A fitted model's guesses for known or invented materials (not calculations).

crystal  symmetry  method  result
Fr3Sr3TaF14  Cm  ML-HSE06  high-frequency dielectric constant 2.21
KGa3FeCoF15  C2/c, no. 15  ML-HSE06  high-frequency dielectric constant 2.08
NaY2Si2HC9  P-1  ML-HSE06  high-frequency dielectric constant 6.71
Ca(AsF6)2  I-42d  ML-r2SCAN  high-frequency dielectric constant 1.88
SrBeO2  P-6, no. 174  ML-HSEsol  high-frequency dielectric constant 2.97
Ca3Mg2O2N2  R-3m, no. 166  ML-HSE06  high-frequency dielectric constant 4.17
BiCdO2I  P21/m, no. 11  ML-r2SCAN and HSE06  high-frequency dielectric constant 5.09
Ta2O5  Pnma, no. 62  ML-r2SCAN  optical dielectric constant calculated with r2SCAN 4.41
VSn3Ge6BiO16  C2/c  ML-r2SCAN  optical dielectric constant calculated with r2SCAN 4.60
BiF3  P1, no. 1  ML-HSE06  high-frequency dielectric constant 3.18
MnWO4  Pnma  ML-HSE06  high-frequency dielectric constant 3.67
Cu3Fe7O13I  F-43c, no. 219  ML-HSE06  high-frequency dielectric constant 5.82
BaPb3Se4  Cmmm  ML-r2SCAN  optical dielectric constant calculated with r2SCAN 11.8
Ca2ZrS4  Cmmm, no. 65  ML-r2SCAN and r2SCAN+rVV10  high-frequency dielectric constant 5.40
Rb2BaCa2MoO7  Cc, no. 9  ML-r2SCAN  high-frequency dielectric constant 3.78
Th(SO4)(OH)2  Pnma, no. 62  ML-HSE06  high-frequency dielectric constant 2.78
B5C3N4  R-3m, no. 166  ML-r2SCANh  high-frequency dielectric constant 5.11
Cu2MgIn2S5  C2221, no. 20  ML-r2SCAN and HSE06  high-frequency dielectric constant 6.07
K2Mg2BiSb  C222, no. 21  ML-r2SCAN  optical dielectric constant calculated with r2SCAN 7.33
LiNbO3  C2/c, no. 15  ML-r2SCAN+U  high-frequency dielectric constant 3.88
Rb2MgTe2  Ibam, no. 72  ML-r2SCAN  optical dielectric constant calculated with r2SCAN 3.87
PbThF6  P2/c, no. 13  ML-HSE06  high-frequency dielectric constant 2.78
SbPSe3  P-1, no. 2  ML-r2SCAN  optical dielectric constant calculated with r2SCAN 8.9
CsH4F5  I41/a, no. 88  ML-HSE06  high-frequency dielectric constant 1.86